Machine-learning estimates, not calculations

Pm-3m PrB6(111)/Pnma LaBO3(011) junction by estimated r2SCAN+rVV10 (remark: this method failed a lab check: work of separation) => separation work 0.9 J/m2
Pm-3m HoTl(100) on R-3m Bi2Te2S(0001) by estimated r2SCAN+rVV10 (remark: this method failed a lab check: work of separation) => separation work 2.05 J/m2